Wherever a method is named below, the value is a machine-learned estimate of what it would give, not a calculation or measurement. Some random noise has been added.

Note that the surrogate r2SCAN segregation energy (final minus initial energy as the dopant leaves the semiconductor interior for the best interface site) for the Ca5Ge3/Si(110) heterointerface hosting Ti at an interstitial site (remark: an idealized interface) is -0.7 eV.
At the surrogate r2SCAN level, the best-site segregation energy (interface minus semiconductor interior) for Mg at a site normally held by Si at the interface between Ni3Sb and Si(111) (remark: an idealized interface) is about -2.73 eV.
The surrogate r2SCAN result for the interfacial segregation energy (energy at the preferred interface site, taking the semiconductor interior as zero) of an interface between Cu (fcc) and Si(111) containing interstitial Nb (remark: an idealized interface) is -1.6 eV.
According to surrogate r2SCAN, the best-site segregation energy for the Sn_Si substitutional defect at the boundary between Si(111) and a film of Lu3Si5 (remark: an idealized interface) equals -0.6 eV.
The surrogate r2SCAN data give the solute segregation energy (energy with the dopant at its preferred interface site less that with it in the semiconductor) for a substitutional As atom at the interface that Ge(001) forms with amorphous Al2Si2O7 (remark: an idealized interface; a learned potential made the glass) as -0.4 eV.
Our surrogate r2SCAN estimate of the interfacial segregation energy (energy at the preferred interface site, taking the semiconductor interior as zero) for Cu at an interstitial site located at the Si(110)/Ir boundary (remark: an idealized interface) is -1.01 eV.
If you need the segregation energy (dopant energy at the best interface site minus that inside the semiconductor) for TiAl on Si(111) with the Cl_i defect at the interface (remark: an idealized interface), surrogate r2SCAN gives -2.8 eV.
Applied to the Pd2Si/Ge(111) heterointerface hosting an interstitial Na atom (remark: an idealized interface), surrogate r2SCAN gives the segregation energy per atom (most stable interface position minus a position inside the semiconductor) as -1.30 eV.
